PtPb2Bi2 (P4bm), (111) surface by ML-r2SCAN+rVV10 => surface energy 0.58 J/m2